Bi2CoPdO5 [P2/m] by ML-HSE06 → clamped-ion dielectric permittivity ε(∞) 6.8